Estimated by a model fitted to DFT

body-centered cubic Li(100)/cubic FeNi3(100) interface by ML-r2SCAN+rVV10 → work of separation (WoS) 2.68 J/m^2